- amorphous SiO2/HfO2 interface modified by an oxide layer of 75 at.% La and 25 at.% B on a cation basis: ML-r²SCAN (remark: a learned potential made the glass; this method failed a lab check; the HfO2 is largely crystalline) V_th shift -0.55 V